Rough figures, taken from calculations and perturbed at random

Formula, System, Method, Remark, Binding energy of the complex (energy cost of separating the pair) for In_Ga^{×} + F_i^{•} → (In_Ga–F_i)^{•} [eV]
wurtzite GaN, F_i-In_Ga complex, approximate HSE06 hybrid DFT, In_Ga–F_i(+1) is lower with its parts further apart; In_Ga–F_i can rearrange into a lower defect; the host may rearrange around In_Ga–F_i(+1); F_i can rearrange into a lower defect, 0.18